compound & theory & VBM of HfPdSn relative to Si$_3$N$_4$ [eV] \\
\hline
F$\bar{4}$3m HfPdSn(110)/P31c Si$_3$N$_4$(10$\bar{1}$0) interface & ML-r2SCAN+rVV10 with HSE06 band edges & 2.07 \\